Estimates for ideal, clean interfaces

formula	theory	remark	work per unit area to separate the interface into two free surfaces [J m-2]
cubic RuSi(100)/cubic PbSe(100)	ML-predicted r²SCAN+rVV10	-	1.3
tetragonal AgLaOS(001)/orthorhombic GaO2H(100)	ML-predicted r²SCAN+rVV10	-	0.54
rhombohedral Y2C(0001)/rhombohedral Bi2Te3(0001)	ML-predicted r²SCAN+rVV10	this method failed a lab check: work of separation	1.96
Fm-3m SrO(100) on P21/m HfSe3(001)	ML-predicted r²SCAN+rVV10	-	0.42
orthorhombic TiSi(210)/monoclinic Nb2Se3(10-1)	ML-predicted r²SCAN+rVV10	-	0.96
cubic SiGe(110)/ilmenite-type CaSnO3(10-14)	ML-predicted r²SCAN+rVV10	-	2.14
cubic LaRu2(100)/TiAl3-type NbGa3(001)	ML-predicted r²SCAN+rVV10	-	3.62
wurtzite-stannite Cu2CdSiSe4(110)/trigonal CaCd2P2(10-11)	ML-predicted r²SCAN+rVV10	-	0.56